Ta7Ni15BSb16 [I4/mmm] by ML-HSE06 hybrid DFT => estimated band gap Eg 0.0 eV